{"compound": "Ga2OF4", "space_group": "P-3c1", "system": "neutral F vacancy, F-rich", "method": "ML-r2SCAN", "defect formation energy [eV]": 5.18}
{"compound": "RbHoS2(0001)/SiGe(110) heterointerface, fit 2", "method": "ML-r2SCAN+rVV10 with HSE06 band edges", "remark": "4f levels left out", "valence offset (film less substrate) [eV]": -0.15}